tetragonal ZnF$_2$(101) grown on SnSe(100) (Pnma) / ML-r2SCAN+rVV10 (remark: this method failed a lab check) / work of separation: 0.34 J/m^2
Sc3Si5 on AlN(10-10) / ML-r2SCAN / interfacial energy per unit area (γ$_{int}$): 1.39 J/m^2
SrO(001) with an Au(111) overlayer / ML-r2SCAN+rVV10 with HSE06 band edges / n-SBH: 3.25 eV
TaN(10$\bar{1}$0) (P$\bar{6}$2m)/L-Mg$_2$NF(100) interface, coincidence cell 3 / ML-r2SCAN+rVV10 with HSE06 band edges (remark: this method failed a lab check) / n-SBH: 1.08 eV
β-Al1.5Ga0.5O3/β-Al0.25In0.25Ga1.5O3 on β-Al0.75In0.25GaO3(001) / an ML model of a dielectric-dependent hybrid+SOC (remark: this method failed a lab check) / conduction band lineup (β-Al$_{0.25}$In$_{0.25}$Ga$_{1.5}$O$_3$ measured from β-Al$_{1.5}$Ga$_{0.5}$O$_3$): -1.26 eV
GaAlN$_2$ [Pmc2$_1$], nitrogen antisite on the aluminum site / ML-r2SCAN with HSE06 band edges (remark: further charges may be stable) / charge-state transition level (0/+1) referenced to the VBM: 2.22 eV
LiNbO$_3$ [P2$_1$3] / ML-HSE06 / estimated VBM–CBM gap: 5.19 eV
Y$_2$Pd$_2$Ga$_3$ [R3m] / ML-r2SCAN / ω$_p$: 3.54 eV
BP [F$\bar{4}$3m], P and B on each other's sites, charge: 0 / ML-r2SCAN / close anti-site pair energy: 3.25 eV
AcWO$_4$Cl [C2/m], migration of the actinium interstitial, ion charge: 2, path: the easiest / ML-HSE06 on a learned potential's paths / migration energy barrier: 1.01 eV
CsPbScCl$_6$ [P312] / ML-r2SCAN+rVV10 / electron effective mass: 17.2 m_e
In0.0625Ga0.9375Sb/In0.0625Al0.375Ga0.5625As0.1875Sb0.8125 on InAs(001) / ML-HSE06+SOC (remark: this method failed a lab check) / conduction band lineup (In$_{0.0625}$Al$_{0.375}$Ga$_{0.5625}$As$_{0.1875}$Sb$_{0.8125}$ measured from In$_{0.0625}$Ga$_{0.9375}$Sb): 0.18 eV
glassy Se$_{33}$S$_{27}$Si$_{18}$As$_{11}$Te$_{11}$ / ML-r2SCAN+D3 (remark: a learned potential made the glass) / per-atom formation energy: -0.28 eV atom⁻¹
HgGeN$_2$ [I$\bar{4}$2d], chlorine at an interstitial site, in the growth that favours it most / ML-r2SCAN with HSE06 band edges (remark: further charges may be stable) / formation energy with the Fermi level at midgap: 3.95 eV
Sc$_3$SbO$_7$ [C222$_1$] / ML-r2SCAN / static relative permittivity: 22.9
RuRe$_8$ [I4/mmm] / ML-r2SCAN / modulus of rigidity: 205 GPa
SnCoSe2 [R-3m] / ML-r2SCAN / ΔH$_f$: -0.28 eV atom⁻¹
Sc$_2$Al$_{15}$Bi$_8$Pd$_2$O$_{36}$ [P$\bar{1}$] / ML-r2SCAN / modulus of rigidity: 65 GPa
NbPdPtS6 [R3] / ML-r2SCAN+rVV10 (remark: without LO-TO splitting) / highest Γ-point phonon frequency: 400 cm-1
MgCd$_3$Te$_4$ [I$\bar{4}$2m] / ML-r2SCAN+D4 / modulus of rigidity: 13.4 GPa
glassy MgO-SiO$_2$-Al$_2$O$_3$-Ta$_2$O$_5$ (molar ratio 50.9:30.8:10.7:7.7) / an ML model of a learned potential / volumetric mass density: 3.70 g cm⁻³
Y$_3$ScPd$_4$ [Pmmm] / ML-r2SCAN / estimated VBM–CBM gap: 0.00 eV
In$_{0.625}$Ga$_{0.375}$As$_{0.0625}$P$_{0.9375}$/In$_{0.125}$Al$_{0.4375}$Ga$_{0.4375}$P (substrate: Cd$_{0.625}$Mg$_{0.375}$S(110)) / ML-HSE06+SOC (remark: this method failed a lab check) / valence band lineup (In$_{0.625}$Ga$_{0.375}$As$_{0.0625}$P$_{0.9375}$ measured from In$_{0.125}$Al$_{0.4375}$Ga$_{0.4375}$P): 0.11 eV
amorphous Al65B18Mo17 oxide / ML-r2SCAN with HSE06's shift (remark: a learned potential made the glass; this method failed a lab check) / estimated E$_g$ (Tauc): 4.04 eV